{"compound": "Mg3IrS6(01-12) surface", "space_group": "R-3, no. 148", "method": "ML-DFT (r2SCAN)", "γ_surf [J m-2]": 0.5}
{"compound": "Lu3AlO6(31-2) surface", "space_group": "Cm, no. 8", "method": "ML-DFT (r2SCAN)", "γ_surf [J m-2]": 1.3}
{"compound": "Na4NdSc3S8(10-11) surface", "space_group": "R-3m, no. 166", "method": "ML-DFT (r2SCAN)", "γ_surf [J m-2]": 0.7}
{"compound": "CrFe4Si3(411) surface", "space_group": "I4/mcm, no. 140", "method": "ML-DFT (r2SCAN)", "γ_surf [J m-2]": 2.0}